# Output of a DFT surrogate for materials that may not exist

With ML-r2SCAN, we obtain for K$_3$C(NO$_3$)F$_6$ (space group P6$_3$/mmc, No. 194) a vibrational free energy at 50 K of 73.5 meV per atom.
Calculations on Ba$_4$Ga$_2$TiTeO$_{12}$ (space group C2/m, No. 12) with ML-HSE06 yield a refractive index n of 2.06.
Calculations on C$_{30}$H$_{30}$HgN$_4$ (space group P-1, No. 2) with ML-r2SCAN+rVV10 yield a 66 component of the elastic stiffness tensor in Voigt notation of 6.3 GPa.
Calculations on Sr2SmSbO6 (space group P21/c) with ML-r2SCAN yield a mean energy of the longitudinal polar phonons of 59.6 meV.
With ML-r2SCAN, we obtain for CsGeO2N6 (space group P21/c) a transverse acoustic velocity of 1.57 km s⁻¹.
Calculations on LaMnPtP$_2$ (space group P3m1, No. 156) with ML-r2SCAN yield an interband ε$_2$ at 1.5 eV of 14.2.
Calculations on SrScTcN$_4$ (space group P2$_1$/m, No. 11) with ML-r2SCAN + spin-orbit coupling yield a conduction band spin-splitting energy of 0.0 meV.
Calculations on Cs$_2$NaCrH$_6$ (space group P-3m1, No. 164) with ML-r2SCAN yield a density of states effective mass of holes of 37.8 m_e.
Calculations on Ag$_3$OI (space group Pm-3m, No. 221) with ML-r2SCAN shifted to the HSE06 gap yield a ν$_d$ of 9.7.
Calculations on RhAsS (space group P2$_1$3, No. 198) with ML-r2SCAN yield a vibrational free energy at 1000 K of -281 meV per atom.
Calculations on Ca$_4$Ir$_2$Pd (space group R-3m, No. 166) with ML-r2SCAN yield a hyperbolic window width of 0.000 eV.
Calculations on Fe$_5$Y$_3$ (space group Im-3m, No. 229) with ML-r2SCAN yield an interband ε$_2$ at 0.75 eV of 40.3.
Calculations on Ca$_2$ZrGa$_9$ (space group P4/mmm, No. 123) with ML-r2SCAN yield a volume per atom of 18.9 Å³ per atom.
With ML-r2SCAN, we obtain for NiPt3H2 (space group R3m) a DOS at E$_F$ with SOC of 0.519 per eV per atom.
With ML-r2SCAN+rVV10, against HSE06's band edges, we obtain for strontium in an interstitial position in Ni$_3$S$_4$ (space group P2$_1$/c, No. 14) a distance of the deepest charge transition level from the closer band edge of 0.315 eV.
With ML-r2SCAN + spin-orbit coupling, we obtain for CoAgBiSbF$_{12}$ (space group R3m, No. 160) a conduction-band spin-splitting coefficient α of 0.1134 eV Å.
With ML-r2SCAN, we obtain for MgIn5 (space group C2/m) an interband ε$_2$ at 1.5 eV of 32.9.
With ML-r2SCAN, we obtain for Na2PdF4 (space group C2/m) a bandgap (r2SCAN, SOC not included) of 2.06 eV.
With ML-r2SCAN, we obtain for Nb5W5Mo2 (space group C2/m) a product of resistivity and electron mean free path along the most favourable axis of 8.5 ×10⁻¹⁶ Ω m².
With ML-r2SCAN+U+rVV10 shifted to the HSE06 gap, we obtain for NiSb$_2$S$_2$O$_4$F$_{12}$ (space group P-1, No. 2) a birefringence at 589 nm of 0.105.
Calculations on CaYCo$_5$Si$_2$Ni (space group C2, No. 5) with ML-r2SCAN yield an interband ε$_2$ at 1.5 eV of 27.9.
With ML-r2SCAN+rVV10 shifted to the HSE06 gap, we obtain for Sr$_8$P$_4$OF$_2$ (space group I4/mmm, No. 139) a photovoltaic efficiency limit of a 0.5 μm film from direct optical transitions of 21.8 %.
With ML-r2SCAN, we obtain for Rb$_3$Co$_3$Ge$_4$S (space group Pmma, No. 51) a density ρ of 4.62 g/cm³.
Calculations on Fm-3m HfC(100) on P63/m AcBr3(10-10) with ML-r2SCAN+rVV10 with HSE06 band edges (remark: this method failed a lab check) yield a p-SBH of 3.79 eV.